{"formula": "InErLa", "sg": "#189", "xc": "ML-DFT (r2SCAN)", "reflectance at 650 nm [%]": 56.2}
{"formula": "GaScLa", "sg": "#62", "xc": "ML-DFT (r2SCAN)", "reflectance at 650 nm [%]": 54.2}
{"formula": "Nb4Mn3Ru", "sg": "Pmmm", "xc": "ML-DFT (r2SCAN)", "reflectance at 650 nm [%]": 62.1}
{"formula": "Sc2Nb6Co9Ni3W4", "sg": "R-3m", "xc": "ML-DFT (r2SCAN)", "reflectance at 650 nm [%]": 59.2}
{"formula": "InPt4Mg", "sg": "#190", "xc": "ML-DFT (r2SCAN)", "reflectance at 650 nm [%]": 62.1}
{"formula": "Pd4Co16Fe3Zn", "sg": "#216", "xc": "ML-DFT (r2SCAN)", "reflectance at 650 nm [%]": 63.2}
{"formula": "GaPdHo", "sg": "#62", "xc": "ML-DFT (r2SCAN)", "reflectance at 650 nm [%]": 60.7}
{"formula": "GaPtCaGe5", "sg": "#44", "xc": "ML-DFT (r2SCAN)", "reflectance at 650 nm [%]": 60.7}
{"formula": "PtTe5", "sg": "#65", "xc": "ML-DFT (r2SCAN)", "reflectance at 650 nm [%]": 74.1}
{"formula": "Al5Rh6Ca", "sg": "#70", "xc": "ML-DFT (r2SCAN)", "reflectance at 650 nm [%]": 54.4}
{"formula": "Sc2Ge2Pd3Pt", "sg": "#194", "xc": "ML-DFT (r2SCAN)", "reflectance at 650 nm [%]": 46.2}
{"formula": "Al2MnLa", "sg": "#63", "xc": "ML-DFT (r2SCAN)", "reflectance at 650 nm [%]": 56.8}